Estimated by a model fitted to DFT

When P6_3/mmc Nb2AlC (0001) covered by Pm-3m MgAu (111) is calculated with ML-predicted r2SCAN+rVV10, the work of separation W_sep is 3.23 J/m2.

When F-43m LiAlSi (110) covered by Immm RbO (001) is calculated with ML-predicted r2SCAN+rVV10, the work of separation W_sep is 0.29 J/m2.

We ran ML-predicted r2SCAN+rVV10 on F-43m CdSe(110) on I-42d MgSiAs2(100) and found that its work of separation W_sep is 0.79 J/m2.

We ran ML-predicted r2SCAN+rVV10 on Ibam Ba2ZnSb2 (110) covered by Pnma ZrGe (001) (remark: this method failed a lab check: work of separation) and found that its work of separation W_sep is 0.97 J/m2.

When Fm-3m Pt(110) on I4/mcm Hf2Ge(101) is calculated with ML-predicted r2SCAN+rVV10, the work of separation W_sep is 5.48 J/m2.

We ran ML-predicted r2SCAN+rVV10 on R3m InSe(0001) on F-43m BAs(110) and found that its work of separation W_sep is 0.27 J/m2.

When P4_2/mnm SnO2 (110) covered by R-3m MgAl2Se4 (0001) is calculated with ML-predicted r2SCAN+rVV10, the work of separation W_sep is 0.32 J/m2.

When P6_3/mmc Re (10-11) covered by P4_2/n Hf3Ge (100) is calculated with ML-predicted r2SCAN+rVV10, the work of separation W_sep is 4.7 J/m2.

We ran ML-predicted r2SCAN+rVV10 on I4/mmm NbPd3(112) on R-3m Ba3P2O8(0001) (remark: this method failed a lab check: work of separation) and found that its work of separation W_sep is 0.82 J/m2.

When P-3m1 La2O2Se (0001) covered by Pnma PdSi (101) is calculated with ML-predicted r2SCAN+rVV10 (remark: this method failed a lab check: work of separation), the work of separation W_sep is 1.11 J/m2.

We ran ML-predicted r2SCAN+rVV10 on P4mm BaTiO3 (110) covered by P4/nmm LaOBr (001) and found that its work of separation W_sep is 0.37 J/m2.

When P6_322 SrTa4O11 (10-12) covered by Fm-3m TaC (100) is calculated with ML-predicted r2SCAN+rVV10 (remark: this method failed a lab check: work of separation), the work of separation W_sep is 1.25 J/m2.

We ran ML-predicted r2SCAN+rVV10 on Pm-3m ScRh3(100) on Fm-3m K2Te(110) (remark: this method failed a lab check: work of separation) and found that its work of separation W_sep is 1.3 J/m2.

We ran ML-predicted r2SCAN+rVV10 on P6_3/mmc Co (0001) covered by Cmcm ScGe (010) and found that its work of separation W_sep is 2.74 J/m2.

We ran ML-predicted r2SCAN+rVV10 on C2/m Y2Si2O7 (110) covered by I4_1md TaAs (103) (remark: this method failed a lab check: work of separation) and found that its work of separation W_sep is 1.05 J/m2.

We ran ML-predicted r2SCAN+rVV10 on Sc(0001) on IrO2(101) (rutile structure) (remark: this method has passed no lab check, and failed one on pairs that react) and found that its work of separation W_sep is 6.74 J/m2.